Estimated by a model fitted to DFT

Compound; Theory; Remark; Interface separation energy [J m⁻²]
Cmcm Pd3S(001) on P21/m MoTe2(001); ML-predicted r2SCAN+rVV10; -; 1.28
cubic Ir(110)/cubic HgF2(110) stack; ML-predicted r2SCAN+rVV10; this method failed a lab check: work of separation; 2.34
cubic SrMnO3(100)/hexagonal GaN(11-20) stack; ML-predicted r2SCAN+rVV10; -; 2.98
tetragonal CoPt(100)/tetragonal Ga2AsP(100) [zincblende (110)] stack; ML-predicted r2SCAN+rVV10; this method failed a lab check: work of separation; 2.67
cubic Au(111)/monoclinic Pd5B2(201) stack; ML-predicted r2SCAN+rVV10; -; 2.66
monoclinic Ta2Se3(10-1)/trigonal Li2CeP2(0001) stack; ML-predicted r2SCAN+rVV10; this method failed a lab check: work of separation; 0.41
Fm-3m Co2MnAl(111) on P63/mmc Hf2S(0001); ML-predicted r2SCAN+rVV10; -; 4.69
monoclinic LaTaO4(001)/cubic SiGe(110) stack; ML-predicted r2SCAN+rVV10; -; 1.1
P63/mmc Os(0001) on Pm-3m HfRu(110); ML-predicted r2SCAN+rVV10; -; 4.97
cubic MgTe2(100)/monoclinic TaON(100) stack; ML-predicted r2SCAN+rVV10; -; 1.11
cubic Pt(111)/orthorhombic InI(001) stack; ML-predicted r2SCAN+rVV10; this method failed a lab check: work of separation; 1.42
Pm-3m HfRu(111) on Fm-3m ZrN(100); ML-predicted r2SCAN+rVV10; -; 3.09